Machine-learning estimates, not calculations

MgO [Fm-3m], Sr on Mg's site next to interstitial Li
functional: ML-estimated HSE06
binding energy (Sr_Mg[0] + Liᵢ[+1] + 2 e⁻ -> (Sr_Mg-Liᵢ)[−1], isolated defects minus complex): 0.06 eV

cubic GaAs, vacancy on the Ga sublattice paired with a substitutional Se impurity at the As site
functional: ML-predicted HSE06
binding energy (Fermi level in the middle of the gap, isolated defects minus complex): 1.39 eV